Calculated results with some random noise added

Q: What does approximate HSE06 give for Mg at a site normally held by Hf immediately neighbouring S occupying one O site in monoclinic HfO2?
A: The transition level below conduction band (+2/0) is 3.31 eV.

Q: What does approximate HSE06 give for the Al_Si-Al_Si pair in alpha-quartz SiO2 (space group P3221)?
A: The ε(+1/0) − E_V is 0.13 eV.

Task: estimate the approximate HSE06 result for Pt migration by the interstitial mechanism in ZrSiO4 (space group I41/amd) (zircon-type, charge +2).
Answer: diffusion barrier (along [0 0 1]) 1.27 eV

Q: What does approximate HSE06 give for the Al vacancy with the Ge-on-Al substitution as its nearest neighbour in alpha-Al2O3 (remark: Ge_Al–v_Al can rearrange into a lower defect; v_Al can rearrange into a lower defect)?
A: The equilibrium binding energy at mid-gap is 2.03 eV.

Q: What does approximate HSE06 give for a single Al atom replacing Ga paired with one Li atom in place of a host Ga atom at nearest-neighbour distance in monoclinic Ga2O3?
A: The binding energy for all-neutral constituents is 0.26 eV.

Task: estimate the approximate HSE06 result for a complex of Li substituting for Al and Ti substituting for Al in wurtzite AlN.
Answer: energy gain upon Li_Al(-2) + Ti_Al(+1) → Li_Al–Ti_Al(-1) 1.11 eV

Task: estimate the approximate HSE06 result for interstitial Ga in wurtzite GaN.
Answer: +2/+1 charge-state transition energy above the VBM 1.78 eV

Task: estimate the approximate HSE06 result for Ti on In's site next to interstitial H in bixbyite In2O3 (space group Ia-3).
Answer: neutral complex dissociation energy -0.3 eV

Q: What does approximate HSE06 give for the first-neighbour pair formed by a single Ge atom replacing Si and Ga on the Si sublattice in 4H-SiC?
A: The position of the 0/-1 level above the VBM is 0.11 eV.

Q: What does approximate HSE06 give for the Al_Zn-Ga_Zn complex in InGaZnO4 (space group P2/m) (an ordered alloy)?
A: The reaction energy gain for Al_Zn(+1) + Ga_Zn(+1) → Al_Zn–Ga_Zn(+2) is -0.22 eV.

Q: What does approximate HSE06 give for an Al atom occupying a C site next to substitutional O on the C sublattice in C (space group Fd-3m)?
A: The binding energy (positive if they attract) (Al_C(0) + O_C(+1) → Al_C–O_C(+1)) is 4.98 eV.

Q: What does approximate HSE06 give for a single Au atom replacing Si next to the Cr_i defect in silicon?
A: The neutral-state association energy is 1.37 eV.

Task: estimate the approximate HSE06 result for F on O's site next to Sr on La's site in rhombohedral LaAlO3.
Answer: Fermi-level-dependent binding energy at mid-gap 0.59 eV

Task: estimate the approximate r2SCAN result for the -1 state of Sb atom at an interstitial site in zinc-blende ZnTe (remark: The final single points moved r2SCAN's barrier by +0.14 eV, so it depends on the k-points, or on which electronic state a run finds).
Answer: long-range migration barrier (in all three dimensions) 0.35 eV

Task: estimate the approximate HSE06 result for a H atom at an interstitial site beside C on the Si site in beta-Si3N4 (space group P63/m) (remark: C_Si(-4) can rearrange into a lower defect; some electrons of C_Si(-4) may be the host's own; C_Si(-4) may not be converged).
Answer: binding energy (positive if they attract) (Fermi level at the conduction band's bottom) 0.46 eV

Task: estimate the approximate HSE06 result for a complex of Ge at a Zr site and a vacant O site in monoclinic ZrO2.
Answer: charge-conserving binding energy for Ge_Zr(-2) + v_O(+1) → Ge_Zr–v_O(-1) 1.92 eV

Task: estimate the approximate HSE06 result for substitutional Al on the Hf site in the first coordination shell of La occupying one Hf site in Hf0.5Zr0.5O2 in hafnia's polar orthorhombic form, with Hf and Zr in alternate (001) planes (remark: the host may rearrange around Al_Hf–La_Hf(0)).
Answer: neutral complex dissociation energy 1.93 eV

Q: What does approximate HSE06 give for the nearest-neighbour pair of the Sc vacancy and an extra H atom between lattice sites in bixbyite Sc2O3?
A: The position of the -2/-4 level above the VBM is 4.87 eV.